Properties predicted by machine learning for real and hypothetical materials

formula & space group & case & theory & remark & result \\
\hline
RhLiP2O7(100) & P21 & from the bulk band edges & ML-r²SCAN & - & E_vac − E_VBM 6.84 eV \\
Zn2Al4MgBaO10 & P21 & - & ML-r²SCAN & - & predicted band gap 3.89 eV \\
TiCsPS5 & P-1 & - & ML-HSE06 & - & ε_∞ 4.71 \\
Cd2HgMgSe4 & I-42m & substitutional Li impurity at the Hg site & ML-r²SCAN+rVV10 with HSE06 band edges & further charges may be stable & charge-state transition level (0/−) referenced to the VBM 0.13 eV \\